Surrogate-model predictions

ZnO, diffusion of the Se_O-V_O complex, neutral; ML-estimated r2SCAN; migration barrier 2.76 eV
TiC (space group Fm-3m), Ge migration by the vacancy mechanism, rock-salt, on C's site, paired with a vacancy of C; ML-predicted r2SCAN; migration barrier 4.59 eV
InGaAs2 (space group P-4m2, No. 115), diffusion of interstitial Pt, ordered zinc-blende, neutral; estimated HSE06; migration barrier 0.52 eV
LiTaO3 (space group R3c, No. 161), diffusion of interstitial As, rhombohedral, +5 charge state; surrogate r2SCAN; migration barrier 2.91 eV
ZrO2 (space group P42/nmc), W migration by the interstitial mechanism, tetragonal, charge +4; ML-predicted HSE06; migration barrier 2.59 eV
WS2 (space group P63/mmc), Mo migration by the interstitial mechanism, bulk 2H, charge 0; ML-estimated HSE06; migration barrier 1.29 eV
SiC (space group P63mc), As migration by the vacancy mechanism, 4H, on C's site, paired with a vacancy of C, charge +1; ML-r2SCAN; migration barrier 5.37 eV
AlAs, diffusion of interstitial Bi, neutral; estimated r2SCAN; migration barrier 1.18 eV